Machine-learning estimates, not calculations

RbCaF₃(100) deposited on MgTe₂(100) was studied in ML-r²SCAN+rVV10, where its work of separation equals 0.45 J/m^2.

PtSi(011) deposited on Nb₆C₅(110) was studied in ML-r²SCAN+rVV10, where its work of separation equals 3.06 J/m^2.

Pt₂B(0001) deposited on Au(111) was studied in ML-r²SCAN+rVV10, where its work of separation equals 3.21 J/m^2.

Within ML-r²SCAN+rVV10, I41/amd WB(001) on Fm-3m Li2S(110) (remark: this method failed a lab check: work of separation) is found to have a work of separation of 0.91 J/m^2.

Fm-3m HfC(100) on P-3m1 BaMg2Sb2(10-11) was studied in ML-r²SCAN+rVV10 (remark: this method failed a lab check: work of separation), where its work of separation equals 0.79 J/m^2.

AuZn(110) deposited on CaCd₂As₂(0001) was studied in ML-r²SCAN+rVV10 (remark: this method failed a lab check: work of separation), where its work of separation equals 1.11 J/m^2.

PdGe(101) deposited on MgF₂(110) was studied in ML-r²SCAN+rVV10 (remark: this method failed a lab check: work of separation), where its work of separation equals 0.49 J/m^2.

TaSe₃(001) deposited on ZrTe₂(0001) was studied in ML-r²SCAN+rVV10, where its work of separation equals 0.28 J/m^2.

Within ML-r²SCAN+rVV10, Fm-3m KCl(100) on F-43m AlSb(110) is found to have a work of separation of 0.2 J/m^2.

Na₃P(0001) deposited on RbLaSe₂(0001) was studied in ML-r²SCAN+rVV10, where its work of separation equals 0.59 J/m^2.

Within ML-r²SCAN+rVV10, LaScO₃(111) deposited on RbDyS₂(10-14) is found to have a work of separation of 1.1 J/m^2.

Within ML-r²SCAN+rVV10, FeP₂(101) deposited on KN₃(112) is found to have a work of separation of 0.49 J/m^2.

Ta₂B(001) deposited on NbIr(101) was studied in ML-r²SCAN+rVV10, where its work of separation equals 5.03 J/m^2.

VTc(100) deposited on Ir₂P(100) was studied in ML-r²SCAN+rVV10, where its work of separation equals 6.04 J/m^2.

Within ML-r²SCAN+rVV10, P4/mmm NbIr(110) on Pnma Ru2Si(100) is found to have a work of separation of 5.81 J/m^2.

RuB₂(001) deposited on Hf₃Ge₂(100) was studied in ML-r²SCAN+rVV10, where its work of separation equals 4.12 J/m^2.